Estimated by a model fitted to DFT

| Compound | Functional | Remark | Result |
|---|---|---|---|
| VN(100) [Fm-3m] on top of TiC(100) [Fm-3m] | ML-estimated r2SCAN+rVV10 | - | separation work 1.4 J m⁻² |
| CuAu(101)/VSi2(11−21) | ML-estimated r2SCAN+rVV10 | this method has passed no lab check, and failed one on pairs that react | ideal work of separation (W_sep) 2.6 J m⁻² |
| Au(001)/anatase-type TiO2(101) | ML-estimated r2SCAN+rVV10 | this method failed a lab check: a work of adhesion's change between two substrates | ideal work of separation (W_sep) 0.5 J m⁻² |
| NiAl(110)/Mg-ended MgB2(0001) | ML-estimated r2SCAN+rVV10 | this method has passed no lab check, and failed one on pairs that react | ideal work of separation (W_sep) 2.6 J m⁻² |
| R-3m PtCoO2(0001) on P-3m1 PtSe2(0001) | ML-estimated r2SCAN+rVV10 | - | separation work 2.9 J m⁻² |
| Pm-3m TmAu(100) on P63/mmc Zr3Al3C5(0001) | ML-estimated r2SCAN+rVV10 | - | separation work 2.9 J m⁻² |
| NbSi2(10-10) [P6_222] on top of YRh2(110) [Fd-3m] | ML-estimated r2SCAN+rVV10 | - | separation work 4.5 J m⁻² |
| NiAl(110)/RhSi(110) | ML-estimated r2SCAN+rVV10 | this method has passed no lab check, and failed one on pairs that react | ideal work of separation (W_sep) 2.8 J m⁻² |
| Zr(0001)/Si-ended W5Si3(110) | ML-estimated r2SCAN+rVV10 | this method has passed no lab check, and failed one on pairs that react | ideal work of separation (W_sep) 3.7 J m⁻² |
| P63/mmc Os(0001) on R3m KNO3(11-20) | ML-estimated r2SCAN+rVV10 | this method failed a lab check: work of separation | separation work 1.2 J m⁻² |
| Th(111) [Fm-3m] on top of Rh(111) [Fm-3m] | ML-estimated r2SCAN+rVV10 | - | separation work 5.1 J m⁻² |
| Im-3m Li(100) on Im-3m Na(100) | ML-estimated r2SCAN+rVV10 | - | separation work 0.5 J m⁻² |
| Fd-3m LaRu2(100) on Im-3m Ta(110) | ML-estimated r2SCAN+rVV10 | - | separation work 4.3 J m⁻² |
| Pm-3m FeNi3(100) on P63/mcm Ti5Si3(10-10) | ML-estimated r2SCAN+rVV10 | - | separation work 5.3 J m⁻² |
| ScSe(100) [Fm-3m] on top of TiIr3(111) [Pm-3m] | ML-estimated r2SCAN+rVV10 | - | separation work 2.6 J m⁻² |
| NbSi2(0001) [P6_222] on top of TaS2(0001) [P6_3/mmc] | ML-estimated r2SCAN+rVV10 | - | separation work 1.4 J m⁻² |